Learned estimates of DFT results for materials that may not exist (not calculations):

compound, space group, theory, total IR intensity [km/mol]
NaRbO, Cmce, ML-r²SCAN, 822
Be3Te2Se, Cc, ML-r²SCAN+rVV10 and r²SCAN, 2234
Ba2Cu(BO3)2, R-3m, ML-r²SCAN, 8543
GaAl7N8, Cm, ML-r²SCAN, 15814
Al10Zn7Se22, P-3, ML-r²SCAN, 8329
Y2ZnTi2S7, P212121, ML-r²SCAN and HSE06, 7228
Ga4SnSe7, Pc, ML-r²SCAN+rVV10 and r²SCAN, 2326
La(HSiO2)3, R3m, ML-r²SCAN, 10380